Estimates for ideal, clean interfaces

{"formula": "Ga(010)/rock salt-type SrO(001)", "xc": "ML-r2SCAN+rVV10", "remark": "this method failed a lab check: a work of adhesion's change between two substrates", "work of separation [J/m²]": 0.81}
{"formula": "hexagonal Mg(10-11)/cubic SrF2(110)", "xc": "ML-r2SCAN+rVV10", "remark": "this method failed a lab check: work of separation", "work of separation [J/m²]": 0.55}
{"formula": "Fm-3m ThP(100) on P63/mmc Ti2GaN(0001)", "xc": "ML-r2SCAN+rVV10", "work of separation [J/m²]": 2.89}
{"formula": "Fm-3m Al(111) on P63/mmc CuS(0001)", "xc": "ML-r2SCAN+rVV10", "work of separation [J/m²]": 1.57}
{"formula": "β-WP2(010)/orthorhombic MgGeN2(100)", "xc": "ML-r2SCAN+rVV10", "remark": "this method failed a lab check: work of separation", "work of separation [J/m²]": 2.36}
{"formula": "P-3m1 Sb2Te(0001) on Pm-3n V3Ge(111)", "xc": "ML-r2SCAN+rVV10", "work of separation [J/m²]": 2.52}
{"formula": "hexagonal TaSi2(0001)/α-BiNbO4(010)", "xc": "ML-r2SCAN+rVV10", "remark": "this method failed a lab check: work of separation", "work of separation [J/m²]": 1.08}
{"formula": "Pm-3m Ca3PN(100) on Fm-3m Mg2Si(110)", "xc": "ML-r2SCAN+rVV10", "work of separation [J/m²]": 1.22}